According to ML-HSE06, amorphous tantalum silicon oxynitride (Ta$_{0.57}$Si$_{0.43}$O$_{1.777}$N$_{0.339}$) (remark: a learned potential made the glass) has a predicted energy gap including band tails of 3.7 eV.
At the ML-r2SCAN+D3 level, amorphous Sb19Ge13Al17Te51 (remark: a learned potential made the glass) shows a predicted bandgap without tail states of 1.2 eV.
At the ML-r2SCAN+D3 level, amorphous Ga–As–Sb (62 at.% Ga, 28 at.% As and 10 at.% Sb) (remark: a learned potential made the glass) shows a predicted bandgap without tail states of 1.5 eV.
At the ML-HSE06 level, amorphous gallium aluminum oxynitride (Ga$_{0.62}$Al$_{0.38}$O$_{1.11}$N$_{0.26}$) (remark: a learned potential made the glass) shows a predicted energy gap including band tails of 3.6 eV.
According to ML-r2SCAN, amorphous silicon magnesium oxynitride (Si$_{0.78}$Mg$_{0.22}$O$_{0.946}$N$_{0.556}$) (remark: a learned potential made the glass) has a predicted energy gap including band tails of 3.5 eV.
At the ML-r2SCAN+D3 level, amorphous Sb–S (28 at.% Sb and 72 at.% S) (remark: a learned potential made the glass) shows a predicted bandgap without tail states of 1.4 eV.
According to ML-HSE06, amorphous La49Si43Sc8 oxide (remark: a learned potential made the glass) has a predicted energy gap including band tails of 5.7 eV.
According to ML-r2SCAN, amorphous Ti$_{0.49}$Y$_{0.26}$Si$_{0.25}$O$_x$ (remark: a learned potential made the glass) has a predicted energy gap including band tails of 3.2 eV.
At the ML-HSE06 level, amorphous Al40Si38Mg17Sr5 oxide (remark: a learned potential made the glass) shows a predicted energy gap including band tails of 5.4 eV.
According to ML-HSE06, amorphous silicon tantalum yttrium oxynitride (Si$_{0.51}$Ta$_{0.44}$Y$_{0.05}$O$_{2.003}$N$_{0.128}$) (remark: a learned potential made the glass) has a predicted energy gap including band tails of 4.4 eV.
At the ML-HSE06 level, amorphous Ta47Si29Ti24 oxide (remark: a learned potential made the glass) shows a predicted energy gap including band tails of 4.5 eV.
At the ML-HSE06 level, amorphous Ga–Si–Se (12 at.% Ga, 20 at.% Si and 68 at.% Se) (remark: a learned potential made the glass) shows a predicted bandgap without tail states of 2.5 eV.
According to ML-r2SCAN, amorphous Mg54Sb46 oxide (remark: a learned potential made the glass) has a predicted energy gap including band tails of 2.9 eV.
At the ML-r2SCAN level, amorphous Si56Al44 oxynitride with 10% N (remark: a learned potential made the glass) shows a predicted energy gap including band tails of 3.9 eV.
At the ML-r2SCAN level, amorphous Si$_{0.52}$Ta$_{0.32}$Y$_{0.16}$O$_x$ (remark: a learned potential made the glass) shows a predicted energy gap including band tails of 4.0 eV.
At the ML-r2SCAN level, amorphous Al$_{0.65}$Si$_{0.18}$La$_{0.17}$O$_x$ (remark: a learned potential made the glass) shows a predicted energy gap including band tails of 4.2 eV.
According to ML-HSE06, amorphous As30Si11S36Se23 (remark: a learned potential made the glass) has a predicted bandgap without tail states of 2.7 eV.
At the ML-HSE06 level, amorphous Si$_{0.65}$Mg$_{0.29}$La$_{0.06}$O$_x$ (remark: a learned potential made the glass) shows a predicted energy gap including band tails of 5.6 eV.
According to ML-HSE06, amorphous Al50Si38Sr12 oxide (remark: a learned potential made the glass) has a predicted energy gap including band tails of 5.5 eV.
At the ML-HSE06 level, amorphous Ga–Si–As–Se (13 at.% Ga, 8 at.% Si, 26 at.% As and 53 at.% Se) (remark: a learned potential made the glass) shows a predicted bandgap without tail states of 2.2 eV.
At the ML-r2SCAN level, amorphous aluminum silicon scandium yttrium oxynitride (Al$_{0.48}$Si$_{0.34}$Sc$_{0.11}$Y$_{0.07}$O$_{1.524}$N$_{0.097}$) (remark: a learned potential made the glass) shows a predicted energy gap including band tails of 3.9 eV.
According to ML-r2SCAN, amorphous Si$_{0.64}$Mg$_{0.36}$O$_x$ (remark: a learned potential made the glass) has a predicted energy gap including band tails of 4.4 eV.
According to ML-HSE06, amorphous Ge–Si–Te–S (22 at.% Ge, 11 at.% Si, 29 at.% Te and 38 at.% S) (remark: a learned potential made the glass) has a predicted bandgap without tail states of 1.9 eV.
According to ML-r2SCAN, amorphous silicon magnesium lanthanum oxynitride (Si$_{0.53}$Mg$_{0.38}$La$_{0.09}$O$_{1.393}$N$_{0.121}$) (remark: a learned potential made the glass) has a predicted energy gap including band tails of 3.7 eV.
According to ML-r2SCAN, amorphous SiSrTiO$_x$ (Si:Sr:Ti = 85:12:3) (remark: a learned potential made the glass) has a predicted energy gap including band tails of 3.6 eV.
According to ML-r2SCAN+D3, amorphous Sb–Se–S (11 at.% Sb, 7 at.% Se and 82 at.% S) (remark: a learned potential made the glass) has a predicted bandgap without tail states of 1.9 eV.
At the ML-HSE06 level, amorphous As–Sb–Se–S (45 at.% As, 8 at.% Sb, 8 at.% Se and 39 at.% S) (remark: a learned potential made the glass) shows a predicted bandgap without tail states of 2.2 eV.
According to ML-r2SCAN+D3, amorphous Ge–Si–Sb–Te (29 at.% Ge, 5 at.% Si, 32 at.% Sb and 34 at.% Te) (remark: a learned potential made the glass) has a predicted bandgap without tail states of 1.0 eV.
At the ML-HSE06 level, amorphous Al–As–Se (2 at.% Al, 31 at.% As and 67 at.% Se) (remark: a learned potential made the glass) shows a predicted bandgap without tail states of 2.2 eV.
According to ML-HSE06, amorphous silicon lanthanum tantalum oxynitride (Si$_{0.79}$La$_{0.16}$Ta$_{0.05}$O$_{1.162}$N$_{0.522}$) (remark: a learned potential made the glass) has a predicted energy gap including band tails of 4.2 eV.
At the ML-r2SCAN+D3 level, amorphous Ge–Si–Se (56 at.% Ge, 16 at.% Si and 28 at.% Se) (remark: a learned potential made the glass) shows a predicted bandgap without tail states of 1.4 eV.
According to ML-HSE06, amorphous Ta39Si37Y24 oxynitride with 23% N (remark: a learned potential made the glass) has a predicted energy gap including band tails of 3.8 eV.